Surrogate-model predictions

P42/mnm RuO2(100) on Fm-3m PmPo(100) was studied in ML-estimated r2SCAN+rVV10, where its interfacial work of separation equals 2.66 J/m^2.